Formula & Space group & Case & Functional & Remark & Result \\
\hline
Ge-Se-Sb-As glass (44 at.% Se, 9 at.% Sb and 2 at.% As, balance Ge) & - & - & an ML model of a learned potential & - & dens. 4.81 g/cm³ \\
ZnCdSe (Zn content 68.75%)/GaAs heterojunction (substrate: GaAs(110)) & - & - & ML-HSE06+SOC & this method failed a lab check & conduction band step from Zn$_{0.6875}$Cd$_{0.3125}$Se to GaAs 0.17 eV \\
orthorhombic Ca$_4$MgS$_5$(105) surface & Immm & from the bulk band edges & ML-HSE06 & - & ionization potential 5.43 eV \\
CaRu2O5 & Pbam & - & ML-r2SCAN & - & direction-averaged coefficient of linear thermal expansion (CLTE) at 300 K 7.3 10⁻⁶/K \\
interface between WB and ZnO (0001) & - & - & ML-r2SCAN with HSE06 band edges & this method failed a lab check & Schottky barrier height for electrons -0.25 eV \\
monoclinic K$_2$RbTa$_3$O$_6$(LaO$_3$)$_2$ & Cm & - & ML-PBE0 & - & estimated E$_g$ 4.64 eV \\
aluminum silicon yttrium oxide glass (Si/(Al+Si+Y) = 0.31, Y/(Al+Si+Y) = 0.14) & - & - & ML-r2SCAN & a learned potential made the glass & estimated electronic gap counting tail states 4.46 eV \\
tellurium aluminum oxide glass (Al/(Te+Al) = 0.44) & - & - & ML-r2SCAN+rVV10 & a learned potential made the glass & formation energy -1.91 eV atom⁻¹ \\
hexagonal Cu$_2$MgSi$_4$O$_{12}$ & P-6c2 & - & ML-r2SCAN & - & ΔE$_f$ -2.30 eV atom⁻¹ \\
Bi3InO6 & Cmc21 & (010) surface & ML-RPBE & - & OH adsorption energy (RPBE) 1.29 eV \\
orthorhombic Tl$_2$CaSe$_2$ & Ibam & at a temperature of 300 K & ML-r2SCAN & - & κ$_{lat}$ without phonon-isotope scattering 0.60 W m⁻¹ K⁻¹ \\
triclinic MnSn$_{15}$Te$_{16}$(01-1) surface & P1 & - & ML-r2SCAN+rVV10 & - & specific surface energy 0.33 J m-2 \\
orthorhombic RbCuSe$_4$ & P2$_1$2$_1$2$_1$ & - & ML-r2SCAN and r2SCAN+rVV10 & - & electronic dielectric constant 7.49 \\
orthorhombic La$_2$PtAu(102) surface & Amm2 & - & ML-r2SCAN & - & specific surface energy 0.87 J m-2 \\
cubic BaZn$_7$Se$_8$ & F-43m & $\mathrm{Se_{Ba}}$ & ML-HSE06 & further charges may be stable & (1+/0) CTL above the VBM 0.51 eV \\
monoclinic SrLa$_5$As$_3$P$_3$ & C2 & - & ML-HSE06 & - & estimated E$_g$ 0.00 eV \\
orthorhombic ScRhSi(112) surface & Pnma & - & ML-r2SCAN & - & E$_{vac}$ − E$_F$ 4.07 eV \\
rhombohedral Pd$_2$AgAu(01-15) surface & R3m & - & ML-r2SCAN & - & E$_{vac}$ − E$_F$ 4.95 eV \\
1L-PtS$_2$ in contact with Ru (0001) & - & - & ML-r2SCAN+rVV10 with HSE06 band edges & this method failed a lab check & Schottky barrier height for electrons 1.26 eV \\
hexagonal RbC$_6$(11-22) surface & P6$_3$/mmc & - & ML-r2SCAN & - & specific surface energy 0.66 J m-2 \\
Cs3AlTi2O7 & C2/c & - & ML-r2SCAN & without LO-TO splitting & highest-frequency Γ mode without LO–TO splitting 922 cm^-1 \\
GaN/In0.125Al0.875N on In0.3125Al0.6875N(0001) & - & - & ML-HSE06+SOC & this method failed a lab check & conduction band step from GaN to In$_{0.125}$Al$_{0.875}$N 0.66 eV \\
amorphous Sb oxynitride with 36% N & - & - & ML-r2SCAN & a learned potential made the glass & formation energy -1.11 eV atom⁻¹ \\
La$_{0.5}$Bi$_{0.5}$Al$_{0.75}$In$_{0.25}$O$_3$/SrZrO$_3$ heterojunction (substrate: SrTiO$_3$(001)) & - & - & an ML model of a dielectric-dependent hybrid+SOC & this method failed a lab check & valence band step from SrZrO$_3$ to La$_{0.5}$Bi$_{0.5}$Al$_{0.75}$In$_{0.25}$O$_3$ 0.72 eV \\
Sr2Cu & Pnma & - & ML-r2SCAN & - & shear modulus of elasticity 9.7 GPa \\
orthorhombic SrYb$_2$Cu$_2$ZnSi$_3$(312) surface & Cmcm & - & ML-LDA & - & specific surface energy 1.21 J m-2 \\
rhombohedral Pb$_3$As$_2$Se$_8$(01-12) surface & R-3c & - & ML-r2SCAN & - & specific surface energy 0.16 J m-2 \\
LiTaSe3 & R-3 & - & ML-HSE06, on the structure from r2SCAN & - & high-frequency dielectric constant (HSE06) 10.0 \\
Sr4Y4Se5S5 & R-3 & - & ML-r2SCAN & - & clamped-ion permittivity ε$_∞$ computed with the r2SCAN functional 5.23 \\
Ba$_{0.5}$Pb$_{0.5}$HfO$_3$/La$_{0.5}$Y$_{0.5}$ScO$_3$ heterojunction (substrate: SrTiO$_3$(001)) & - & - & an ML model of a dielectric-dependent hybrid+SOC & this method failed a lab check & conduction band step from Ba$_{0.5}$Pb$_{0.5}$HfO$_3$ to La$_{0.5}$Y$_{0.5}$ScO$_3$ 2.05 eV \\
rhombohedral RaSrPo$_2$(01-12) surface & R-3m & from the bulk band edges & ML-HSE06 & - & ionization potential 4.60 eV \\
orthorhombic (NO)(SiO$_2$)(BF$_4$) & Pna2$_1$ & - & ML-HSE06 & - & estimated E$_g$ 4.69 eV \\